Estimated by a model fitted to DFT

Q: What does surrogate HSE06 give for substitutional Y on the Hf site as a nearest neighbour of Mg at a site normally held by Hf in HfSiO4 (I41/amd)?
A: The binding energy for E_F pinned at mid-gap is -0.6 eV.

Task: estimate the ML-estimated HSE06 result for the P_Y-V_Y complex in cubic Y2O3 (Ia-3).
Answer: binding energy when E_F lies at mid-gap 2.11 eV

Q: What does surrogate HSE06 give for Ca occupying one Zr site with Hf at a site normally held by Zr as its nearest neighbour in m-ZrO2?
A: The energy released by the reaction Ca_Zr(-2) + Hf_Zr(0) → Ca_Zr–Hf_Zr(-2) is 0.02 eV.

Q: What does ML-predicted HSE06 give for Cl on C's site next to Pt on Si's site in 4H-SiC (P63mc)?
A: The binding energy when E_F lies at mid-gap is 3.03 eV.

Q: What does surrogate HSE06 give for Si substituting for Zr next to Zn in place of one Hf atom in Hf0.5Zr0.5O2 in hafnia's polar orthorhombic form, with Hf and Zr in alternate (001) planes (remark: shallow levels aren't counted)?
A: The transition level for -2/-4 relative to the VBM is 5.35 eV.

Task: estimate the surrogate HSE06 result for Hf on Ga's site next to interstitial K in InGaZnO4 (P2/m) (an ordered alloy).
Answer: binding energy (positive if they attract) (Hf_Ga(+1) + K_i(+1) → Hf_Ga–K_i(+2)) -0.2 eV

Q: What does ML-predicted r2SCAN give for Mo_Ga–V_Ga pair in the -2 charge state in GaN (P63mc) (wurtzite)?
A: The energy barrier for diffusion (excluding formation) is 2.64 eV.

Task: estimate the ML-predicted HSE06 result for phosphorus in place of one boron atom next to a Ti_B substitution in zinc-blende BAs.
Answer: binding energy (attraction positive) for P_B(+1) + Ti_B(+1) → P_B–Ti_B(+2) 0.01 eV

Q: What does estimated HSE06 give for Ta on Hf's site next to interstitial C in m-HfO2?
A: The defect-pair binding energy for Ta_Hf(+1) + C_i(+4) → Ta_Hf–C_i(+5) is -0.8 eV.

Q: What does ML-HSE06 give for the P-on-O substitution as a nearest neighbour of one Be atom in place of a host Cu atom in cuprite (Cu2O)?
A: The binding energy of the 0 complex is 1.28 eV.

Task: estimate the ML-estimated HSE06 result for substitutional Mo on the Ge sublattice diffusing with a Ge vacancy with charge -1 in Ge (Fd-3m) (diamond-cubic).
Answer: migration barrier 1.42 eV

Q: What does surrogate HSE06 give for the nearest-neighbour pair of P occupying one As site and Si on the Ga sublattice in zinc-blende GaAs (F-43m)?
A: The stabilization energy of the pair in P_As(0) + Si_Ga(+1) → P_As–Si_Ga(+1) is -0.04 eV.

Q: What does ML-estimated HSE06 give for a complex of Lu in place of one Ca atom and substitutional Mn on the Ca sublattice in fluorite CaF2 (remark: shallow levels aren't counted)?
A: The transition level above valence band (0/-1) is 8.61 eV.

Task: estimate the surrogate HSE06 result for the first-neighbour pair formed by the Br-on-Te substitution and the N-on-Te substitution in zinc-blende ZnTe.
Answer: stabilization energy of the pair in Br_Te(+1) + N_Te(-1) → Br_Te–N_Te(0) 0.43 eV

Q: What does surrogate HSE06 give for Sb at a site normally held by Ga and a single Zr atom replacing Ga on neighbouring sites in monoclinic Ga2O3 (remark: shallow levels aren't counted)?
A: The +3/+1 transition level relative to the CBM (downward) is 1.2 eV.

Task: estimate the estimated HSE06 result for a single In atom replacing B and substitutional Zn on the B site side by side in BN (F-43m).
Answer: pair binding energy for a Fermi level at the valence band's top 0.31 eV